Estimated by a model fitted to DFT

[surrogate hybrid DFT (HSE06)] monoclinic zirconium oxide, pair made of an O interstitial and substitutional As on the Zr site: binding energy (> 0 is attractive) for neutral defects = 1.04 eV
[ML-predicted DFT (r2SCAN)] 3C-carborundum (space group F-43m, no. 216), diffusion of interstitial Zr, charge state 0: migration barrier = 1.86 eV
[ML-hybrid DFT (HSE06)] InP (space group F-43m), C migration by the interstitial mechanism, zinc-blende, charge -2: migration barrier = 1.47 eV
[surrogate hybrid DFT (HSE06)] dicopper oxide (Cu2O) (space group Pn-3m, no. 224), pair made of interstitial F and a Cu monovacancy (remark: shallow levels aren't counted): trap level Et − Ev (0/-) = 1.01 eV
[ML-hybrid DFT (HSE06)] 2H-tungsten(IV) sulfide (space group P63/mmc, no. 194), pair made of substitutional Nb on the W site and substitutional In on the W site: binding energy (> 0 is attractive) for In(W)′ + Nb(W)′ + h⁺ -> (In(W)–Nb(W))′ = -0.23 eV
[ML-hybrid DFT (HSE06)] α-gallium mononitride, pair made of substitutional La on the Ga site and substitutional Hf on the Ga site: binding energy (> 0 is attractive) for neutral defects = 0.12 eV
[ML-predicted hybrid DFT (HSE06)] zincblende zinc(II) sulfide, pair made of substitutional Sr on the Zn site and substitutional Lu on the Zn site: binding energy (> 0 is attractive) for neutral defects = 0.06 eV
[ML-hybrid DFT (HSE06)] hexagonal La2O3 (space group P-3m1), As on La's site next to interstitial O: binding energy (> 0 is attractive) for EF = Ev + Eg/2 = 1.26 eV
[estimated hybrid DFT (HSE06)] o-hafnium dioxide (space group Pca21, no. 29), pair made of interstitial Fe and interstitial Cu (remark: shallow levels aren't counted): trap level Et − Ev (5+/4+) = 1.46 eV
[ML-estimated hybrid DFT (HSE06)] wurtzite BeO (space group P63mc), B on Be's site next to La on Be's site (remark: shallow levels aren't counted): trap level Et − Ev (3-/4-) = 9.11 eV
[ML-predicted DFT (r2SCAN)] fluorite-type calcium difluoride (space group Fm-3m, no. 225), diffusion of interstitial Ta, charge state +3: migration barrier = 2.44 eV
[surrogate hybrid DFT (HSE06)] Si2N2O (space group Cmc21), As on N's site next to In on Si's site (remark: shallow levels aren't counted): trap level Et − Ev (2+/+) = 0.55 eV
[surrogate hybrid DFT (HSE06)] zinc-blende GaP (space group F-43m), C on Ga's site next to interstitial Li: binding energy (> 0 is attractive) for C(Ga)^{•} + Li(i)^{•} -> (C(Ga)–Li(i))^{••} = -0.16 eV
[ML-predicted DFT (r2SCAN)] Cu (space group Fm-3m), Ca migration by the vacancy mechanism, fcc, on Cu's site, paired with a vacancy of Cu: migration barrier = 1.06 eV
[ML-estimated hybrid DFT (HSE06)] zinc-blende GaAs (space group F-43m), Fe on Ga's site next to Sn on Ga's site: binding energy (> 0 is attractive) for neutral defects = 1.18 eV
[ML-predicted DFT (r2SCAN)] Sc2O3 (space group Ia-3), Cu migration by the vacancy mechanism, bixbyite, on Sc's site, paired with a vacancy of Sc, charge -4: migration barrier = 2.22 eV
[ML-hybrid DFT (HSE06)] β-trisilicon tetranitride, pair made of interstitial Li and a N monovacancy (remark: shallow levels aren't counted): trap level Et − Ev (2+/0) = 1.82 eV
[surrogate hybrid DFT (HSE06)] bixbyite indium sesquioxide (space group Ia-3, no. 206), pair made of substitutional Te on the O site and substitutional Sc on the In site: binding energy (> 0 is attractive) for Sc(In)^{×} + Te(O)^{••••} -> (Sc(In)–Te(O))^{••••} = 0.69 eV
[ML-estimated hybrid DFT (HSE06)] 2H-WSe2 (space group P63/mmc), Ag on W's site next to Ga on W's site: binding energy (> 0 is attractive) for Ag(W)′ + Ga(W)′ -> (Ag(W)–Ga(W))′′ = 0.48 eV
[estimated hybrid DFT (HSE06)] InGaZnO4 (space group P2/m), F on O's site next to Fe on Zn's site, an ordered alloy: binding energy (> 0 is attractive) for neutral defects = 0.12 eV
[ML-predicted hybrid DFT (HSE06)] zinc-blende SiGe (space group F-43m), Ag on Ge's site next to C on Si's site, an ordered alloy (remark: shallow levels aren't counted): trap level Et − Ev (-/2-) = 0.94 eV
[ML-hybrid DFT (HSE06)] α-aluminium oxide (space group R-3c, no. 167), pair made of substitutional F on the O site and substitutional B on the Al site (remark: shallow levels aren't counted): trap level Et − Ev (2+/+) = 0.41 eV
[ML-estimated DFT (r2SCAN)] anatase titanium(IV) oxide (space group I41/amd, no. 141), diffusion of interstitial Ni, charge state +3: migration barrier = 0.82 eV
[ML-estimated hybrid DFT (HSE06)] quartz (silicon(IV) oxide) (space group P3221, no. 154), pair made of interstitial Cr and substitutional Mg on the Si site: binding energy (> 0 is attractive) for Mg(Si)^{×} + Cr(i)^{••} -> (Mg(Si)–Cr(i))^{••} = 2.8 eV